| Compound | Space group | Method | Predicted bandgap [eV] |
|---|---|---|---|
| AlH2Br5 | P1, no. 1 | ML-HSE06 | 5.37 |
| Fr2LiTaS4 | Fddd | ML-HSE06 | 3.75 |
| Ga2ZrTe3 (gallium zirconium telluride) | P2_1/m, no. 11 | ML-HSE06 | 0.00 |
| Bi4Sb2Se9 | C2/c | ML-HSE06 | 1.14 |
| LiCoZr2O6 | R3 | ML-DD-r²SCANH with spin-orbit coupling | 4.44 |
| BeAl2Te2Se2 | Fd-3m, no. 227 | ML-DD-r²SCANH with spin-orbit coupling | 1.77 |
| K2SnCl2F4 | Cmmm | ML-HSE06 | 5.69 |
| Tl3Ti2I9 | Cmc21 | ML-HSE06 | 1.92 |
| NbSeN2 | C2, no. 5 | ML-HSE06 | 0.55 |
| CoNb2(P2O7)3 | P21/c | ML-HSE06 | 3.00 |
| SnNbF7 (tin niobium fluoride) | P2_1/m, no. 11 | ML-HSE06 | 4.59 |
| Ag2PtF6 (silver platinum fluoride) | P4_2/mnm, no. 136 | ML-HSE06 | 3.43 |